About these data: all values are estimated by a machine-learned model of the named method and are neither calculated nor measured. Some random noise has been added.

The entry for Ga2O3 containing the W interstitial and one N atom in an interstitial position as nearest neighbours records the estimated HSE06 neutral-pair binding energy as 5.9 eV.
The estimated HSE06 complex binding energy (sum of the two neutral formation energies minus that of the neutral pair) for Hf occupying one Ga site as a nearest neighbour of Bi at a site normally held by In in InGaZnO4 is 1.2 eV.
Checked the estimated r2SCAN relaxed separation work (lower of the values for leaving the impurity on the film or on the substrate) for the Pt(001)/BiOCl(001) (matlockite structure) interface after the addition of 11.9 atoms/nm² of P (remark: not checked against measurements) and got 0.1 J/m2.
For reference, the estimated HSE06 pair binding energy (energy of the isolated neutral defects minus that of the neutral pair) for ZrSiO4 (I41/amd) containing an interstitial Au atom and one Zr atom in an interstitial position as nearest neighbours is 2.7 eV.
Note on a pair of adjacent defects in germanium comprising substitutional P on the Ge site and interstitial Hf: complex binding energy (sum of the two neutral formation energies minus that of the neutral pair) with estimated HSE06 is 1.0 eV.
The table lists the estimated r2SCAN+rVV10 separation energy per unit area (after relaxation, impurity kept on the side that minimizes the energy) for Pt(111) on Ga-ended 211 MAX-type Ti2GaC(0001) with an amount of O equivalent to 3/4 ML between them (remark: this method has passed no lab check, and failed one on pairs that react) as 0.95 J/m².
If you need the pairwise binding energy for one Cr atom in place of a host Si atom as a nearest neighbour of interstitial S in silicon (remark: all defects neutral), estimated HSE06 gives about 1.1 eV.
Based on estimated HSE06, the defect binding energy (pair and separate parts all uncharged, positive means bound) for the nearest-neighbour pair of the N interstitial and an extra Ti atom between lattice sites in monoclinic ZrO2 is estimated at 4.5 eV.
For a single W atom replacing Si and an extra Ni atom between lattice sites on neighbouring sites in SiGe, we find the estimated HSE06 pair stabilization energy (energy saved by combining two neutral defects into a neutral complex) to be about 1.43 eV.
In the case of the 1NN complex of interstitial Nb with an interstitial F atom in germanium, the neutral complex binding energy from estimated HSE06 is about 1.3 eV.
We report the estimated r2SCAN segregation energy for Ni at an interstitial site where Er5Si3 meets SiGe(001) (remark: an idealized interface) as -1.83 eV.
Within the estimated HSE06 approximation, the defect-defect binding energy for the 1NN complex of an interstitial Pd atom with Ag occupying one Ge site in SiGe (F-43m) (remark: all defects neutral) takes the value about 1.48 eV.
